Estimates for ideal, clean interfaces

KI(100) deposited on CaAgAs(10-10); ML-estimated r2SCAN+rVV10; work of interfacial separation 0.52 J m-2
LaOCl(001) deposited on MgSb2O6(001); ML-estimated r2SCAN+rVV10; work of interfacial separation 0.55 J m-2